{"compound": "amorphous Al0.49Mg0.44Ta0.07O1.35", "method": "ML-DFT (r2SCAN)", "remark": "a learned potential made the glass", "ΔEf [eV/atom]": -3.00}
{"compound": "Zn8Mn2Te8SeS", "space_group": "P2_1/m", "method": "ML-DFT (r2SCAN)", "E_form [eV/atom]": -0.62}
{"compound": "Cr2AgAcO8", "space_group": "P-3m1", "method": "ML-DFT (r2SCAN)", "remark": "without LO-TO splitting", "maximum zone-center phonon frequency (no LO-TO splitting) [cm^-1]": 977}
{"compound": "SnInCu4", "space_group": "F-43m", "method": "ML-DFT (r2SCAN)", "modulus of elasticity in shear [GPa]": 39.8}
{"compound": "TaN(11-20) [P-62m] grown on NdSF(001) [P4/nmm]", "method": "ML-r2SCAN+rVV10", "remark": "this method failed a lab check", "interfacial work of separation [J/m²]": 0.67}
{"compound": "Ti2AlC(0001) [P6_3/mmc] grown on Nd2O2S(0001) [P-3m1]", "method": "ML-r2SCAN+rVV10", "remark": "this method failed a lab check", "interfacial work of separation [J/m²]": 2.34}
{"compound": "ZrAg2TeS2", "space_group": "Imm2", "system": "missing Zr atom (v_Zr)", "method": "ML-hybrid DFT (HSE06)", "remark": "further charges may be stable", "(0/+1) defect level above the top of the valence band [eV]": 0.15}
{"compound": "V8Lu12C19", "space_group": "R-3m", "method": "ML-DFT (r2SCAN)", "Drude plasma frequency [eV]": 1.96}
{"compound": "Ga(010) on CaF2(110) (fluorite structure)", "method": "ML-r2SCAN+rVV10", "remark": "this method failed a lab check", "interfacial work of separation [J/m²]": 0.37}
{"compound": "SrTlNaS3", "space_group": "C2/c", "system": "(10-1) surface", "method": "ML-DFT (r2SCAN)", "ionization potential (IP) [eV]": 5.39}
{"compound": "Sr5Ga6Ge10As4", "space_group": "P2/m", "method": "ML-DFT (r2SCAN)", "electron effective mass m* [m₀]": 0.233}
{"compound": "RbMgCO3Br", "space_group": "P-62m", "system": "(10-10) surface, from the bulk band edges", "method": "ML-hybrid DFT (HSE06)", "ionization potential (IP) [eV]": 7.25}
{"compound": "amorphous SiO2/HfO2 with a dipole layer of Ga oxide (10.9×10¹⁴ cations/cm²)", "method": "ML-DFT (r2SCAN)", "remark": "a learned potential made the glass; this method failed a lab check; the HfO2 is largely crystalline", "shift in threshold voltage [V]": 0.134}
{"compound": "Pt3Sn2O8", "space_group": "R-3m", "method": "ML-DFT (r2SCAN)", "low-frequency dielectric constant": 11.6}
{"compound": "RbKTeO4", "space_group": "Cm", "method": "ML-r2SCAN+rVV10", "hole effective mass mp* [m₀]": 6.5}
{"compound": "AuCu/α-Ga2O3(0001) Schottky junction", "method": "ML-DFT (r2SCAN)", "interface energy [J/m²]": 1.46}
{"compound": "monolayer MoS2 on Pt(111)", "method": "ML-r2SCAN+rVV10 with HSE06 band edges", "remark": "this method failed a lab check", "n-SBH [eV]": 0.88}
{"compound": "Pt2Al3Sc", "space_group": "Pmc2_1", "method": "ML-DFT (r2SCAN)", "E_form [eV/atom]": -1.05}
{"compound": "Si(100) [Fd-3m] grown on Sb2Te3(0001) [R-3m]", "method": "ML-r2SCAN+rVV10", "remark": "this method failed a lab check", "interfacial work of separation [J/m²]": 0.84}
{"compound": "amorphous La0.9Tm0.1O1.5 on monolayer MoTe2", "method": "ML-r2SCAN with hybrid band edges", "remark": "a learned potential made the glass; this method failed a lab check; 4f levels left out", "conduction band discontinuity (insulator relative to the semiconductor) [eV]": 3.18}
{"compound": "Cu3Li4P2O10", "space_group": "C2/c", "method": "ML-PBE0", "E_form [eV/atom]": -1.94}
{"compound": "amorphous Se0.63Ga0.37", "method": "ML-r2SCAN+D3", "remark": "a learned potential made the glass", "ΔEf [eV/atom]": -0.56}
{"compound": "BaNb2Te6", "space_group": "R3m", "method": "ML-DFT (r2SCAN)", "remark": "without LO-TO splitting", "maximum zone-center phonon frequency (no LO-TO splitting) [cm^-1]": 231}
{"compound": "CuZn(110) contact to ML TiS3", "method": "ML-r2SCAN+rVV10", "unrelaxed work of adhesion [J/m²]": 0.67}
{"compound": "ScSb3S6", "space_group": "C2/c", "method": "ML-DFT (r2SCAN)", "hole effective mass mp* [m₀]": 1.24}
{"compound": "amorphous Ga8Si16Se49Te27", "method": "an ML model of a learned potential", "density [g/cm^3]": 4.17}
{"compound": "amorphous La0.31Si0.26Zr0.21Hf0.22O1.85", "method": "ML-r2SCAN with HSE06's shift", "remark": "a learned potential made the glass; this method failed a lab check", "estimated Tauc band gap [eV]": 5.60}
{"compound": "Ti3W/a-HfO2 interface", "method": "ML-DFT (r2SCAN)", "remark": "a learned potential made the glass; this method failed a lab check", "effective work function [eV]": 3.58}
{"compound": "Ni(111)/fluorite-type CeO2(111)", "method": "ML-r2SCAN+rVV10 with HSE06 band edges", "n-SBH [eV]": 0.81}
{"compound": "a-B0.6Si0.4O1.03N0.44–ML MoS2 interface", "method": "ML-r2SCAN with hybrid band edges", "remark": "a learned potential made the glass; this method failed a lab check", "conduction band discontinuity (insulator relative to the semiconductor) [eV]": 3.10}
{"compound": "ZnSrBaTeO6", "space_group": "F-43m", "system": "Zn–Te exchange defect, charge: 0", "method": "ML-DFT (r2SCAN)", "close anti-site pair energy [eV]": 4.08}
{"compound": "amorphous Te0.46Ge0.39Se0.15", "method": "ML-r2SCAN+rVV10", "remark": "a learned potential made the glass", "E [GPa]": 23.3}